# Values estimated by a neural network for real and hypothetical materials (not calculations)

According to ML-DFT (r2SCAN), V_O[0] in monoclinic C6H6ClN3O2 (Pc, #7) (at the O-rich extreme) has a formation energy of 1.60 eV. According to ML-r2SCAN+rVV10 with HSE06 band edges, In_Cd in cubic Cd4TeSe3 (P-43m, #215) (remark: further charges may be stable) has a transition level ε(0/+) measured from the VBM of 1.39 eV. At the ML model of a dielectric-dependent hybrid + SOC level, the junction between β-Ga2O3 and β-(AlxGa1−x)2O3 (x = 0.75) (substrate: β-Ga2O3(010)) (remark: this method failed a lab check) shows a ΔE_v (β-Ga2O3 relative to β-Al1.5Ga0.5O3) of 0.13 eV. According to ML-DFT (r2SCAN), tetragonal Ca4Te3Se (P-4m2, #115) has an electronic part of the relative permittivity at the r²SCAN level of 3.99. At the ML-HSE06 + SOC level, the junction between InAs and Al0.8125Ga0.1875As0.125Sb0.875 (substrate: InAs(001)) (remark: this method failed a lab check) shows a ΔE_c (Al0.8125Ga0.1875As0.125Sb0.875 relative to InAs) of 1.36 eV. According to ML-r2SCAN+rVV10 with HSE06 band edges, the BaNbO3(110)/MgGeP2(001) interface (remark: this method failed a lab check) has an n-type barrier height of 1.09 eV. According to ML-r2SCAN+rVV10, NdScO3(001) on a SnO2(100) substrate (remark: this method failed a lab check) has an interfacial work of separation of 2.69 J/m². According to ML-hybrid DFT (HSE06), orthorhombic Li2C2O5 (Ccc2, #37) has a static relative permittivity of 4.57. According to ML-RPBE, a (201)-oriented surface of tetragonal Sr2Au4SnSi3 (P-4m2, #115) has a DFT (RPBE) adsorption energy for H* of -0.16 eV. At the ML-DFT (r2SCAN) level, a (001)-oriented surface of monoclinic Zr2Mn2C3 (C2/m, #12) shows an adsorption energy E_ads of O at the r2SCAN level of -1.68 eV. According to ML-DFT (r2SCAN), Ir7Pt9GaSi7 (R3m) has a modulus of rigidity of 78 GPa. According to ML-r2SCAN with hybrid band edges, amorphous Zr0.9Mg0.1O1.9 on SiGe (remark: a learned potential made the glass; this method failed a lab check) has a conduction-band offset ΔE_c (Zr0.9Mg0.1O1.9 relative to SiGe) of 1.60 eV. At the ML-r2SCAN+rVV10 on a learned potential's paths level, Se interstitial migration in monoclinic Mg2Be12Te3Se10S (C2/m, #12) (path: the easiest) shows a migration energy barrier of 0.41 eV. At the ML-r2SCAN+rVV10 with HSE06 band edges level, Be2C(111) with a HfSe3(001) overlayer shows a ΔE_v (HfSe3 relative to Be2C) of -0.36 eV. At the ML-DFT (r2SCAN) level, an isolated Sr solute atom in W (tungsten) shows an impurity solution energy relative to its pure element of 6.27 eV. At the ML-DFT (r2SCAN) level, the (111) surface of Sc4InZn (Pnma) shows a workfunction of 3.34 eV. According to ML-r2SCAN+U, a (010)-oriented surface of orthorhombic Zn3Cr2O7 (Cmc21, #36) (from the bulk band edges) has an ionization energy of 6.11 eV. According to ML-DFT (r2SCAN), a-SiO2 with a crystalline MoNb metal gate (remark: a learned potential made the glass) has an ideal work of separation with unrelaxed surfaces of 1.92 J/m². According to an ML model of a dielectric-dependent hybrid + SOC, the junction between β-Ga2O3 and β-Al0.75In0.5Ga0.75O3 (substrate: β-Al0.75Ga1.25O3(001)) (remark: this method failed a lab check) has a ΔE_v (β-Ga2O3 relative to β-Al0.75In0.5Ga0.75O3) of -0.20 eV. At the ML-RPBE level, the (001) surface of WFe2 (I4/mmm) shows a DFT (RPBE) adsorption energy for H* of -0.41 eV. At the ML-DFT-PBEsol level, orthorhombic AlTi15O32 (Fmmm, #69) shows a ρ(300 K) of 73 micro-ohm cm. At the ML-DFT (r2SCAN) level, a (001)-oriented surface of tetragonal Hf2LaTi2N5 (I4/mmm, #139) shows a surface energy of 1.08 J/m². According to ML-r2SCAN+rVV10, non-crystalline YGaBON (21.6 at.% Y, 11.4 at.% Ga, 7.7 at.% B, 55.7 at.% O and 3.6 at.% N) (remark: a learned potential made the glass) has a per-atom formation energy of -3.03 eV/atom. According to an ML model of the study of adsorption in HSE06 (starting from r2SCAN+rVV10's structures), a (0001)-oriented surface of trigonal BrPd3Sn4 (P3m1, #156) has an E_ads(H) from HSE06 of 0.11 eV.